A machine-learned model estimated all of the following values to approximate the stated functional; they are not calculations or measurements. Some random noise has been added.

Going by ML-predicted r2SCAN+rVV10, the relaxed separation work for the Cu(111)/HfO2(-111) (baddeleyite structure) interface with an amount of C equivalent to 0.44 ML (remark: this method failed a lab check: a work of adhesion's change between two substrates) should be 1.10 J m-2.
The short answer is that the ML-predicted r2SCAN meta-GGA work of separation for a film of Ag(001) on Ta-terminated TaN(0001) (ε-TaN structure) with 2.6 atoms of N per square nanometre at the interface (remark: not checked against measurements) is 2.48 J m-2.
ML-predicted r2SCAN meta-GGA puts the interface segregation energy (referenced to the dopant inside the semiconductor, negative if the best interface site attracts it) for the PdH/Ge(110) interface with the Hf interstitial (remark: an idealized interface) at about -3.37 eV.
As for the NiGe/Si(100) heterointerface hosting one Zn atom in place of a host Si atom (remark: an idealized interface), the segregation energy (negative when the best interface site is more stable than a site inside the semiconductor) with ML-predicted r2SCAN meta-GGA comes out at -1.6 eV.
System: the O–Cr complex (O$_{\mathrm{Sb}}$–Cr$_{\mathrm{Ga}}$) in GaSb; functional: ML-predicted HSE06 hybrid DFT; binding energy (positive if they attract) (between neutral defects): about 1.1 eV.
The table lists the ML-predicted HSE06 hybrid DFT complex binding energy (isolated defects minus complex) for neutral pair from neutral constituents for the complex formed by a substitutional Ag atom and a substitutional vanadium atom in α-Ge as about 0.47 eV.
For a single O interstitial at the Si(111) face beneath a layer of YGa (remark: an idealized interface), the segregation energy per dopant atom at the ML-predicted r2SCAN meta-GGA level of theory is -1.7 eV.
For the interface between Ir(001) and Bi2O3(010) (bismite type) containing 2.5 atoms/nm² of F (remark: this method failed a lab check: a work of adhesion's change between two substrates), ML-predicted r2SCAN+rVV10 gives the separation energy per unit area (after relaxation, impurity kept on the side that minimizes the energy) as 1.3 J m-2.
For Sc occupying one W site paired with the N adatom at nearest-neighbour distance in monolayer WSe2, the defect-pair binding energy (all species neutral, positive for attraction) at the ML-predicted HSE06 hybrid DFT level of theory is 0.7 eV.
The short answer is that the ML-predicted HSE06 hybrid DFT pair binding energy (neutral pair from neutral constituents, > 0 is attractive) for C_Si-Zn_Si in Si2N2O (Cmc21) is 1.34 eV.
ML-predicted HSE06 hybrid DFT predicts the binding energy Eb (positive if bound) for neutral pair from neutral constituents for a Sc–Pt defect pair (Sc(Ge)–Pt(i)) in zinc-blende SiGe (compositionally ordered alloy) to be 3.5 eV.
According to ML-predicted r2SCAN meta-GGA, the segregation energy per atom (most stable interface position minus a position inside the semiconductor) for an extra B atom between lattice sites sitting between the a-Sc0.6La0.4O1.5 film and the Si(100) surface (remark: an idealized interface; a learned potential made the glass) equals about -3.8 eV.
ML-predicted HSE06 hybrid DFT predicts the E_bind (positive means attraction) for neutral pair from neutral constituents for a substitutional bismuth atom adjacent to boron in an interstitial position in C (No. 227) to be 2.46 eV.
